| crystal | space group | system | method | remark | result |
|---|---|---|---|---|---|
| Pt₃LiO₆ | No. 65 | neutral O vacancy, O-rich regime | ML-r²SCAN | - | formation enthalpy 2.42 eV |
| Rh2CuZn | P4/mmm | Zn migration by the interstitial mechanism, path: the easiest | ML-r2SCAN on a learned potential's paths | - | E_m 0.47 eV |
| amorphous Ga45Se34Zn15In6 oxide | - | - | ML-r2SCAN with HSE06's shift | a learned potential made the glass; this method failed a lab check | estimated band gap energy by the Tauc method 3.95 eV |
| Mo₂Sr₂₇O₁₁ | No. 64 | - | ML-r²SCAN | - | plasma frequency 1.31 eV |
| Cu3P | Pm-3m | Cu migration by the interstitial mechanism, charge: 1, path: the easiest | ML-HSE06 on a learned potential's paths | - | E_m 0.16 eV |
| HfSe₂ (0001) (P3̄m1) on a Se (101̄0) (P3₁21) substrate | - | - | ML-r2SCAN+rVV10 with HSE06 band edges | - | hole barrier from HfSe₂ into Se -0.42 eV |
| CrVB₄ | No. 119 | neutral vanadium vacancy, V-rich regime | ML-r²SCAN | - | formation enthalpy 3.07 eV |
| TaCs₃Se₄ | No. 62 | - | ML-r2SCAN+rVV10 | - | ΔE_f -1.39 eV/atom |